Approximate values from a learned model for real and hypothetical materials (not first-principles results)

We ran ML-r2SCAN with HSE06 band edges on La_Ba in barium fluoride (BaF2) [#62] (at the chemical potential limit most favorable to the defect) (remark: further charges may be stable) and found that its formation energy with the Fermi level at midgap is -2.38 eV.

When nickel molybdenum oxide (Ni3Mo4O16) [#13] is calculated with ML-r2SCAN+rVV10, the estimated electronic band gap is 0.12 eV.

We ran ML-DFT (r2SCAN) on a (321) slab of intermetallic ZrMo2Al4 [#139] and found that its E_vac − EF is 4.15 eV.

We ran ML-HSEsol on Gd2O11Po4 [#15] and found that its estimated electronic band gap is 3.84 eV.

We ran ML-hybrid DFT (HSE06) on cesium sodium thorium chloride (CsNaThCl6) [#163] and found that its estimated electronic band gap is 6.65 eV.

When Cu as a dilute alloying solute in Ru [#194] is calculated with ML-DFT (r2SCAN), the solution energy E_sol (elemental solute reference) is 0.90 eV.

We ran ML-r2SCAN+rVV10 on the (110) surface of Cd2SeI2 [Cmc21] (from the bulk band edges) and found that its IP is 6.27 eV.

When a LaAl0.5Sc0.5O3/KTaO3 heterostructure on a (001) AgTaO3 substrate is calculated with an ML model of a dielectric-dependent hybrid with spin–orbit coupling (remark: this method failed a lab check), the barrier height for electrons going from the first layer to the second layer is -2.74 eV.

When the MoAl5/GaAs(100) metal-semiconductor junction is calculated with ML-DFT (r2SCAN), the interfacial energy is 1.05 J m-2.

When a (30-34) slab of intermetallic HfNiAl [#189] is calculated with ML-r2SCAN+rVV10, the surface energy is 2.43 J m-2.

When the rock salt-structured KBr(001)–Cu(001) interface is calculated with ML-r2SCAN+rVV10 with HSE06 band edges, the barrier height ΦBn is 2.13 eV.

We ran ML-r2SCAN+rVV10 with HSE06 band edges on an As(0001) contact to 1L-PtTe2 (remark: this method failed a lab check) and found that its barrier height ΦBn is 0.44 eV.

We ran ML-DFT (r2SCAN) on a-B25Co33Fe34Mo8 (remark: a learned potential made the glass) and found that its gravimetric density is 7.96 g/cc.

We ran ML-DFT (r2SCAN) on intermetallic Sc5Mg2Rh2Ga [#127] and found that its formation energy from the elements is -0.57 eV/atom.

We ran ML-r2SCAN+rVV10 on the (01-13) surface of MgIn2Te4 [P-3m1] and found that its IP is 5.18 eV.

We ran ML-DFT (r2SCAN) on a (10-14) slab of BCoO3 [#167] (from the bulk band edges) and found that its IP is 7.49 eV.